Machine-learning estimates, not calculations

At the ML-r2SCAN+rVV10 level, I41md NbAs(001) on Fm-3m YB12(100) shows an interface separation energy of 4.57 J/m^2.
At the ML-r2SCAN+rVV10 level, the Pd4Se (110) (P-421c)/Hf5Te4 (110) (I4/m) interface shows an interface separation energy of 2.49 J/m^2.
At the ML-r2SCAN+rVV10 level, F-43m GaAs(110) on Fm-3m Mg2Ge(110) shows an interface separation energy of 1 J/m^2.
According to ML-r2SCAN+rVV10, Pm-3m PdCu3(100) on Cmcm CrB(010) has an interface separation energy of 3.69 J/m^2.